Approximate values from a learned model for known or invented materials (not calculations).

With ML-r2SCAN with HSE06 band edges, we obtain for interstitial Pt in Cs2PtSe2 (space group Cmc21) (remark: further charges may be stable) a donor level (+1/0) above Ev of 0.48 eV.

With ML-hybrid DFT (HSE06), we obtain for Ni on Bi's site in Bi2Cd4O9 (space group P-3c1) (remark: further charges may be stable) a donor level (+1/0) above Ev of 0.53 eV.

With ML-hybrid DFT (HSE06), we obtain for Mn on Al's site in YAl3(BO3)4 (space group R32) (remark: further charges may be stable) a donor level (+1/0) above Ev of 2.02 eV.

Calculations on F on S's site in Ga2S3 (space group R-3c) with ML-DD-RSH-CAM (remark: further charges may be stable) yield a donor level (+1/0) above Ev of 1.73 eV.

Calculations on a Na vacancy (VNa) in triclinic sodium molybdenum sulfide Na2Mo2S3 (space group P-1) with ML-hybrid DFT (HSE06) (remark: further charges may be stable) yield a donor level (+1/0) above Ev of 0.03 eV.

Calculations on Ta-site W (WTa) in tetragonal aluminum tantalum oxide AlTaO4 (space group I4_1md) with ML-r2SCAN with HSE06 band edges (remark: further charges may be stable) yield a donor level (+1/0) above Ev of 2.76 eV.

Calculations on an Al vacancy (VAl) in monoclinic Ag2Al2SeTe3 (space group C2) with ML-hybrid DFT (HSE06) (remark: further charges may be stable) yield a donor level (+1/0) above Ev of 0.39 eV.

Calculations on a Sr-on-K antisite (SrK) in monoclinic potassium strontium neptunium selenide K2SrNpSe4 (space group P2/m) with ML-r2SCAN with HSE06 band edges (remark: further charges may be stable) yield a donor level (+1/0) above Ev of 1.81 eV.